{"formula": "junction between GaAs and InxAl1−xP (x = 0.1875), (001) orientation, at the in-plane lattice constant of AlAs0.625Sb0.375", "xc": "ML-HSE06 with spin–orbit coupling", "remark": "this method failed a lab check", "Ec(In0.1875Al0.8125P) - Ec(GaAs) [eV]": 0.14}
{"formula": "tetragonal NaTmMo2O8", "sg": "P4/nnc", "xc": "ML-r2SCAN", "high-frequency dielectric constant": 3.68}
{"formula": "cubic manganese", "sg": "I-43m", "case": "dilute Sr impurity", "xc": "ML-r2SCAN", "enthalpy of solution from the pure element [eV]": 2.50}
{"formula": "rhombohedral sodium aurate", "sg": "R3m", "xc": "ML-r2SCAN", "bulk modulus [GPa]": 62}
{"formula": "Ba3Au8Bi3", "sg": "C2/m", "xc": "ML-r²SCAN+rVV10", "formation energy per atom [eV atom⁻¹]": -0.56}
{"formula": "GdNi2Cu2Al", "sg": "Cmmm", "case": "(110) surface", "xc": "ML-RPBE", "RPBE-calculated hydrogen adsorption energy ΔE_H* [eV]": -0.66}
{"formula": "junction between β-AlGaO3 and β-Al0.5In0.25Ga1.25O3, (010) orientation, at the in-plane lattice constant of β-Al0.25Ga1.75O3", "xc": "an ML model of a dielectric-dependent hybrid with spin–orbit coupling", "remark": "this method failed a lab check", "Ev(β-AlGaO3) - Ev(β-Al0.5In0.25Ga1.25O3) [eV]": -0.11}
{"formula": "I4/mmm In(101) grown on P6_3/mcm Sc5Ge3(0001)", "xc": "ML-r²SCAN+rVV10", "remark": "this method failed a lab check", "work of separation (WoS) [J/m²]": 2.01}